| Compound | Method | Remark | Formation energy per atom (ΔE$_f$) [eV atom⁻¹] |
|---|---|---|---|
| amorphous Si12Te88 | ML-r2SCAN+D3 | a learned potential made the glass | 0.08 |
| amorphous As26Ga4Ge10Se60 | ML-r2SCAN+D3 | a learned potential made the glass | -0.12 |
| amorphous Ge43Si14Se43 | ML-r2SCAN+D3 | a learned potential made the glass | -0.10 |
| melt-quenched amorphous (Al$_{0.92}$La$_{0.08}$)$_2$O$_3$ | ML-DFT-r2SCAN | a learned potential made the glass | -3.18 |
| melt-quenched amorphous gallium-arsenic-antimony-selenium-sulfur (5 at.% Ga, 9 at.% As, 8 at.% Sb, 15 at.% Se and 63 at.% S) | ML-r2SCAN+D3 | a learned potential made the glass | -0.07 |
| amorphous As15Sb7Se46S32 | ML-r2SCAN+D3 | a learned potential made the glass | 0.02 |
| amorphous Al40La38Si22 oxide | ML-DFT-r2SCAN | a learned potential made the glass | -3.35 |
| amorphous Pt77As23 oxynitride with 12% N | ML-DFT-r2SCAN | a learned potential made the glass | -1.52 |